# Approximate values from a learned model for materials that may not exist

When Ba7Cu(O2)8 (space group P1, triclinic) is calculated with ML-PBEsol, the bulk modulus is 58 GPa.
When Zr14Zn9Cd2Ag2W3 (space group Im-3m) is calculated with ML-r2SCAN, the bulk modulus is 120 GPa.